Task: estimate the ML-r²SCAN and r²SCAN+rVV10 result for LaLiSeTe (space group P2₁, no. 4).
Answer: ε_s 15.1

Q: What does ML-r²SCAN give for NaCdF3 (space group Pm-3m)?
A: The ε_s is 13.6.

Task: estimate the ML-r²SCAN and r²SCAN+rVV10 result for F₈O₆Sc₂SnTe₂ (space group P1̄, no. 2).
Answer: ε_s 10.6

Task: estimate the ML-r²SCAN result for AgCl₁₂Ga₃Li₂ (space group R3̄m, no. 166).
Answer: ε_s 6.9